Properties predicted by machine learning for known or invented materials

With ML-DFT (r2SCAN), we obtain for ScPt3 on top of AlP(001) a γ_int of 0.51 J/m².

With ML-DFT (r2SCAN), we obtain for the cubic Sc3P3N (310) surface (space group Fd-3m) a surface energy σ of 0.78 J/m².

Calculations on the Si0.90625Ge0.09375/Si0.4375Ge0.4375Sn0.125 heterojunction on GaP0.875Sb0.125(110) with ML-HSE06+SOC (remark: this method failed a lab check) yield a band offset CBM(Si0.4375Ge0.4375Sn0.125) − CBM(Si0.90625Ge0.09375) of -0.05 eV.

Calculations on the (100) surface of Li3YIn4 (space group I-4m2) with ML-DFT (r2SCAN) yield a surface energy σ of 0.74 J/m².

With ML-r2SCAN+rVV10, we obtain for triclinic C8H8F3N3O4Se2 (space group P-1) an effective mass of electrons of 5.5 mₑ.

With ML-r2SCAN with hybrid band edges, we obtain for the Si0.8Tm0.2O1.9/GaSb interface (remark: a learned potential made the glass; this method failed a lab check; 4f levels left out) a conduction band offset (barrier for electrons) of 3.49 eV.

With an ML model of the study of adsorption in HSE06+D4 (starting from r2SCAN's structures), we obtain for the (10-1) surface of BaGa2O4 (space group P21) a fluorine adsorption energy E_ads at the HSE06-D4 level of 0.52 eV.

With ML-HSE06+SOC, we obtain for Al0.75Ga0.25P/AlAs0.875P0.125 on AlAs0.25P0.75(001) (remark: this method failed a lab check) a band offset CBM(AlAs0.875P0.125) − CBM(Al0.75Ga0.25P) of 0.04 eV.

Calculations on the (30-31) surface of CaO (space group P63mc) with ML-DFT (r2SCAN) yield an ionisation energy of 3.74 eV.

Calculations on the In0.5Ga0.5As0.25P0.75/In0.5625Ga0.4375As0.3125P0.6875 heterojunction on InP(110) with ML-HSE06+SOC (remark: this method failed a lab check) yield a band offset CBM(In0.5625Ga0.4375As0.3125P0.6875) − CBM(In0.5Ga0.5As0.25P0.75) of -0.03 eV.

Calculations on a Cd interstitial in rhombohedral Cd3BeS8 (space group R3) (growth conditions giving the lowest defect formation energy) with ML-r2SCAN with HSE06 band edges (remark: further charges may be stable) yield an E_form (E_F at midgap) of 2.41 eV.

Calculations on amorphous gallium-aluminum-antimony-tellurium-sulfur (26 at.% Ga, 21 at.% Al, 8 at.% Sb, 13 at.% Te and 32 at.% S) with an ML model of a learned potential yield a mass density (ρ) of 3.87 g cm⁻³.